# Estimates from a network trained on simulations

Crystal & Functional & Remark & Work of separation W_sep [J m⁻²] \\
\hline
cubic LaRu₂(100)/face-centered cubic Pd(100) & ML-r2SCAN+rVV10 & this method failed a lab check & 4.06 \\
F-43m BeTe(110) on P63mc BeO(10-10) & ML-r2SCAN+rVV10 & this method failed a lab check & 0.35 \\
face-centered cubic Pt(111)/mullite-type Bi₂Al₄O₉(100), coincidence cell 2 & ML-r2SCAN+rVV10 & this method failed a lab check & 0.67 \\
P63/mmc Mg(0001) on Fm-3m HgPo(100) & ML-r2SCAN+rVV10 & this method failed a lab check & 1.28 \\